Estimated by a model fitted to DFT

CuAu(101)/C(0001) (graphite structure) stack | surrogate r2SCAN+rVV10 (remark: this method failed its lab check) | ideal work of separation 0.4 J/m^2
RbLaS₂(10-14) covered by YPtSb(110) | surrogate r2SCAN+rVV10 | ideal work of separation 0.8 J/m^2
tetragonal MoO₂(100) covered by NbIr₃(111) | surrogate r2SCAN+rVV10 | ideal work of separation 2.4 J/m^2
Pnma PtSi(011) on Pm-3m TmAu(111) | surrogate r2SCAN+rVV10 | ideal work of separation 3 J/m^2
SrSnO₃(010) covered by ZnSnP₂(100) | surrogate r2SCAN+rVV10 | ideal work of separation 1 J/m^2
PbO(100) covered by Cu(110) | surrogate r2SCAN+rVV10 (remark: this method failed a lab check: work of separation) | ideal work of separation 0.9 J/m^2
Ti(0001)/N-terminated TaN(10−12) (tungsten carbide structure) stack | surrogate r2SCAN+rVV10 (remark: this method has passed no lab check, and failed one on pairs that react) | ideal work of separation 4.8 J/m^2
Pm-3m RbGeI3(100) on I4/mmm Ba3In2O6(001) | surrogate r2SCAN+rVV10 | ideal work of separation 0.6 J/m^2
NbAs(103) covered by PtTe₂(0001) | surrogate r2SCAN+rVV10 | ideal work of separation 0.7 J/m^2
YbSi₂(11-21) covered by Ag(110) | surrogate r2SCAN+rVV10 | ideal work of separation 1.7 J/m^2
Nb(111) covered by Nb₃Ge(111) | surrogate r2SCAN+rVV10 | ideal work of separation 4.1 J/m^2
Pb₂O₃(10-1) covered by Os(10-10) | surrogate r2SCAN+rVV10 (remark: this method failed a lab check: work of separation) | ideal work of separation 3 J/m^2
Cu₃Sn(100) covered by TiSi₂(001) [Fddd] | surrogate r2SCAN+rVV10 | ideal work of separation 2.6 J/m^2
CaZn₂As₂(10-11) covered by YSe(100) | surrogate r2SCAN+rVV10 (remark: this method failed a lab check: work of separation) | ideal work of separation 0.8 J/m^2
LaSb(100) covered by HfSi(001) | surrogate r2SCAN+rVV10 | ideal work of separation 1.4 J/m^2
ZrSi₂(010) covered by PdCu₃(100) | surrogate r2SCAN+rVV10 | ideal work of separation 4.4 J/m^2
I-42m Cu2CdSnS4(103) on Fd-3m Ca2Ta2O7(100) | surrogate r2SCAN+rVV10 | ideal work of separation 0.7 J/m^2
Fm-3m Ir(111) on Cmcm BaPdS2(110) | surrogate r2SCAN+rVV10 (remark: this method failed a lab check: work of separation) | ideal work of separation 1.7 J/m^2
Ti₉Se₂(010) covered by TmTl(110) | surrogate r2SCAN+rVV10 | ideal work of separation 2.1 J/m^2
RbBr(110) covered by trigonal GeO₂(10-11) | surrogate r2SCAN+rVV10 | ideal work of separation 0.6 J/m^2
Cu₂ZnGeSe₄(101) covered by Pd(100) | surrogate r2SCAN+rVV10 (remark: this method failed a lab check: work of separation) | ideal work of separation 2.5 J/m^2
CaIr₂P₂(10-10) covered by Cu(110) | surrogate r2SCAN+rVV10 (remark: this method failed a lab check: work of separation) | ideal work of separation 2.1 J/m^2
MgSe₂(100) covered by YPtSb(100) | surrogate r2SCAN+rVV10 | ideal work of separation 1.2 J/m^2
Pm-3m SrHg(110) on Pm-3m Ti3AlN(110) | surrogate r2SCAN+rVV10 | ideal work of separation 2.2 J/m^2